Calculated results with some random noise added

Compound  Symmetry  System  Theory  Remark  Position of the +2/+1 level above the VBM [eV]
polar orthorhombic HfO2  Pca21  F-on-O substitution and La substituting for Hf on neighbouring sites  approximate HSE06  the host may rearrange around F_O–La_Hf(+2)  0.56